formula & space group & system & theory & enthalpy of dissolution of the solute from its elemental form [eV] \\
\hline
fcc In & - & dilute Ta impurity & ML-r2SCAN & 1.82 \\
Ru & P6_3/mmc & dilute Sn impurity & ML-r2SCAN & 0.83 \\